Approximate values from a learned model for materials that may not exist:

[ML-DFT-HSE06] Ba3Tm2O5Br2 (space group P63mc): high-frequency dielectric constant = 3.54
[ML-DFT-r2SCAN] Ca₃O₄Sn (space group Ima2): high-frequency dielectric constant = 5.10
[ML-DFT-r2SCAN] Ba₄F₆P₆Si₃Sr₂ (space group P-1): high-frequency dielectric constant = 5.34
[ML-r²SCAN and r²SCAN+rVV10] CaS₂Zn (space group R-3m): high-frequency dielectric constant = 5.27
[ML-DFT-r2SCAN] Ag3Zn2NbO6 (space group C2/m): high-frequency dielectric constant = 6.00
[ML-r²SCAN+U and HSE06] BiFe₂LaO₆ (space group R3): high-frequency dielectric constant = 5.96
[ML-r²SCANh] B₃O₆Sb (space group Pmmm): high-frequency dielectric constant = 3.18
[ML-r²SCAN and r²SCAN+rVV10] CdBe4Te5 (space group I-4): high-frequency dielectric constant = 7.09
[ML-r²SCAN and r²SCAN+rVV10] C₁₁H₁₃N₅ (space group Pmna): high-frequency dielectric constant = 2.85
[ML-DFT-HSE06] Ra(OGeN)I (space group P-1): high-frequency dielectric constant = 3.68
[ML-r²SCAN+U and HSE06] Ge₇NiO₃₂V₈ (space group Fmm2): high-frequency dielectric constant = 5.49
[ML-DFT-r2SCAN] Cu₃NaO₆Zr₂ (space group P6₃/mcm): high-frequency dielectric constant = 4.87
[ML-DFT-HSE06] FLa₃O₁₆W₄ (space group P-1): high-frequency dielectric constant = 3.50
[ML-r²SCAN and r²SCAN+rVV10] ordered MgSe₀.₇₅S₀.₂₅ (space group Pmm2): high-frequency dielectric constant = 4.17
[ML-r²SCAN+U and HSE06] AgBaF₇Fe (space group P2₁/c): high-frequency dielectric constant = 2.68
[ML-r²SCAN and r²SCAN+rVV10] Br₄PbSn (space group C2/m): high-frequency dielectric constant = 4.79